ML estimates for known or invented materials:

According to ML-r2SCAN meta-GGA, intermetallic VGa2Al8 [C2/m, #12] has a predicted band gap E_g of 0.00 eV. At the ML-HSE06 hybrid DFT level, EuRbTeSe3 [P2_1/c, #14] shows a predicted band gap E_g of 0.16 eV. According to ML-r2SCAN with HSE06's shift, a-(Li2O)0.71(B2O3)0.22(Ta2O5)0.07 (remark: a learned potential made the glass; this method failed a lab check) has a predicted band gap energy by the Tauc method of 5.65 eV. At the ML-r2SCAN+rVV10 with HSE06 band edges level, NaCl-type KH(100)/hexagonal WS2(0001) shows a ΔE_v (KH relative to WS2) of 0.45 eV. At the ML-r2SCAN+rVV10 level, Pd3V2S8 [P-3m1] shows a hole mass of 1.78 m_0. According to ML-r2SCAN+rVV10 with HSE06 band edges, trigonal MgI2(0001)/rhombohedral BaTiO3(11-20) has a ΔE_v (MgI2 relative to BaTiO3) of 0.25 eV. According to ML-r2SCAN meta-GGA, a-Zr0.34Hf0.25Al0.22La0.19O1.072N0.482 (remark: a learned potential made the glass) has an ε_s of 22.1. According to ML-HSE06 hybrid DFT, copper(II) metaarsenite [I-42d, #122] has a predicted band gap E_g of 3.52 eV.